A fitted model's guesses for possibly hypothetical materials (not simulated directly)

an ML model of a learned potential predicts that SiO2-Al2O3-Ta2O5-Y2O3 glass (25.2 mol% Al2O3, 15.1 mol% Ta2O5 and 3.6 mol% Y2O3, balance SiO2) has a mass density of 3.7 g/cc.
ML-r2SCAN gives the (010) facet of Ca(N3)2 (calcium diazide) (space group Fddd, orthorhombic) (from the bulk band edges) an ionization potential of 6.5 eV.
an ML model of a dielectric-dependent hybrid with spin–orbit coupling gives the LaAlO3/BaSn0.5Ge0.5O3 heterojunction (substrate: SrTiO3(001)) (remark: this method failed a lab check) a conduction band offset of the second layer with respect to the first layer of -3.5 eV.
ML-r2SCAN gives the interface between crystalline NbVC2 and a-ZrO2 (remark: a learned potential made the glass) a rigid work of separation of 1.5 J/m2.
ML-r2SCAN+rVV10 with HSE06 band edges predicts that K2S(110) (Fm-3m) on NdNbO4(010) (C2/c) (remark: 4f levels left out) has a valence band offset of the film with respect to the substrate of 2.1 eV.
ML-r2SCAN+rVV10 gives CsGeAs (space group P63mc) a hole effective mass of 0.4 m0.
ML-r2SCAN gives BaSrV3BiO11 (space group P2_1/c, monoclinic) a ΔHf of -2.7 eV per atom.
ML-r2SCAN gives the (010) facet of BaCoSe2 (space group P-1, triclinic) (from the bulk band edges) an ionization potential of 4.2 eV.